Surrogate-model predictions

{"compound": "MgO", "space_group": "Fm-3m", "system": "Ca atom occupying a Mg site paired with a F_O substitution", "method": "ML-predicted HSE06", "binding energy (positive if they attract) (Fermi level at mid-gap) [eV]": 0.09}
{"compound": "4H-SiC", "space_group": "P63mc", "system": "single Ag atom replacing C in the first coordination shell of F at an interstitial site", "method": "ML-predicted HSE06", "neutral complex dissociation energy [eV]": 2.85}
{"compound": "β-Si3N4", "space_group": "P63/m", "system": "substitutional Hf on the Si site in the first coordination shell of the In-on-Si substitution", "method": "surrogate HSE06", "binding energy in the neutral charge state [eV]": 0.08}
{"compound": "HfO2", "space_group": "Pca21", "system": "Ca on Hf's site next to Zr on Hf's site", "method": "ML-predicted HSE06", "binding energy (positive if they attract) (between neutral defects) [eV]": 0.07}
{"compound": "crystalline InGaZnO4, with Ga and Zn ordered in rows", "system": "Ca on In's site next to Si on Ga's site", "method": "ML-HSE06", "binding energy (positive if they attract) (Ca_In(0) + Si_Ga(+1) → Ca_In–Si_Ga(+1)) [eV]": 0.21}
{"compound": "corundum (Al₂O₃)", "system": "Sn atom occupying an Al lattice site complexed with vanadium at an interstitial site", "method": "ML-estimated hybrid DFT (HSE06)", "pair binding energy (positive = bound) for neutral defects [eV]": 2.24}
{"compound": "bixbyite In2O3", "system": "substitutional Lu on the In sublattice next to a Sn atom occupying an In site", "method": "surrogate HSE06", "binding energy in the neutral charge state [eV]": 0.01}
{"compound": "2H-MoS2", "system": "Si on S's site next to Y on Mo's site", "method": "ML-predicted HSE06", "energy gain upon Si_S(0) + Y_Mo(-1) + h⁺ → Si_S–Y_Mo(0) [eV]": 0.83}
{"compound": "monoclinic ZrO2", "system": "single B atom replacing Zr and one W atom in place of a host Zr atom side by side", "method": "estimated HSE06", "association energy for B_Zr(-1) + W_Zr(+1) → B_Zr–W_Zr(0) [eV]": 0.61}
{"compound": "cuprite Cu2O", "system": "substitutional Ge on the Cu sublattice next to Hf replacing a Cu atom", "method": "ML-estimated HSE06", "binding energy (positive if they attract) (Fermi level at the valence band's top) [eV]": -0.33}
{"compound": "wurtzite AlN", "space_group": "P63mc", "system": "1NN complex of one Cl atom in an interstitial position with As substituting for N", "method": "estimated HSE06", "binding energy (Fermi level at mid-gap) [eV]": 0.53}
{"compound": "hexagonal GaN", "system": "nearest-neighbor pair of a V_Ga vacancy and a Si_Ga substitution", "method": "surrogate HSE06", "binding energy when E_F lies at the valence band's top [eV]": -0.3}
{"compound": "diamond cubic Si", "space_group": "Fd-3m", "system": "nearest-neighbor pair of a Cr atom at an interstitial site and S on the Si site", "method": "ML-predicted HSE06", "neutral complex dissociation energy [eV]": 1.4}
{"compound": "tetragonal SrTiO3", "system": "extra Co atom between lattice sites as a nearest neighbour of one F atom in an interstitial position", "method": "estimated HSE06", "pair binding energy at total charge +3 [eV]": 0.26}
{"compound": "α-quartz SiO2", "space_group": "P3221", "system": "Na-on-Si substitution as a nearest neighbour of Nb substituting for Si", "method": "ML-estimated HSE06", "binding energy at E_F = mid-gap [eV]": 3.12}
{"compound": "fluorite CeO2", "system": "B_Ce substitution paired with Ta in place of one Ce atom", "method": "ML-HSE06", "E_B (neutral) [eV]": 2.83}
{"compound": "zinc-blende GaAs", "system": "nearest-neighbor pair of an extra, interstitial F atom and Mg in place of one Ga atom", "method": "ML-HSE06", "neutral complex dissociation energy [eV]": 1.05}
{"compound": "zircon (ZrSiO4)", "system": "As_O substitution next to Nb in place of one Zr atom", "method": "ML-predicted HSE06", "pair binding energy (As_O(+5) + Nb_Zr(+1) → As_O–Nb_Zr(+6)) [eV]": -1.22}
{"compound": "C", "space_group": "Fd-3m", "system": "Mg on C's site next to interstitial K", "method": "ML-predicted HSE06", "binding energy of the complex formed via Mg_C(0) + K_i(+1) → Mg_C–K_i(+1) [eV]": 2.4}
{"compound": "alpha-CaF2", "system": "C on Ca's site next to interstitial C", "method": "estimated HSE06", "Fermi-level-dependent binding energy at the conduction band's bottom [eV]": 1.81}
{"compound": "wurtzite ZnO", "system": "Ca on the Zn sublattice in the first coordination shell of Cu at an interstitial site", "method": "surrogate HSE06", "binding energy (positive if they attract) (Ca_Zn(0) + Cu_i(+2) → Ca_Zn–Cu_i(+2)) [eV]": 0.14}
{"compound": "zinc-blende InP", "system": "Cl on P's site next to interstitial Cl", "method": "surrogate HSE06", "reaction energy gain for Cl_P(+2) + Cl_i(-1) → Cl_P–Cl_i(+1) [eV]": 1.36}
{"compound": "zinc-blende BAs", "system": "germanium atom occupying a boron site beside substitutional carbon on the arsenic sublattice", "method": "estimated HSE06", "binding energy (positive if they attract) (C_As(-1) + Ge_B(+1) → C_As–Ge_B(0)) [eV]": 1}
{"compound": "Hf0.5Zr0.5O2 in hafnia's polar orthorhombic form, with Hf and Zr in alternate (001) planes", "system": "Si at a Hf site next to interstitial Fe", "method": "surrogate HSE06", "binding energy of the pair in charge state +3 [eV]": 1.46}